Estimates for ideal, clean interfaces

CoAl(110) on HfSi2(101) (C49 structure) | ML-predicted r2SCAN+rVV10 (remark: this method has passed no lab check, and failed one on pairs that react) | work of interfacial separation per unit area: 3.2 J m-2
WC(10-10) [P-6m2] grown on PdSi(111) [Pnma] | ML-predicted r2SCAN+rVV10 | interface separation energy: 3.1 J m-2
Fe3Al2Si4(010) [Cmcm] grown on NbTe2(20-1) [C2/m] | ML-predicted r2SCAN+rVV10 | interface separation energy: 1.4 J m-2
Cu3Au(100) [Pm-3m] grown on Rh(100) [Fm-3m] | ML-predicted r2SCAN+rVV10 | interface separation energy: 5 J m-2
BiVO4(010) [Pbcn] grown on ZrO2(100) [P42/nmc] | ML-predicted r2SCAN+rVV10 | interface separation energy: 1.2 J m-2
Ba5Ta4O15(0001) [P-3m1] grown on Li2O(111) [Fm-3m] | ML-predicted r2SCAN+rVV10 | interface separation energy: 0.7 J m-2
WN(10-10) [P-6m2] grown on Mg(10-11) [P63/mmc] | ML-predicted r2SCAN+rVV10 | interface separation energy: 1.8 J m-2
Pbcn W2C(010) on Fm-3m Rh(111) | ML-predicted r2SCAN+rVV10 | interface separation energy: 5.4 J m-2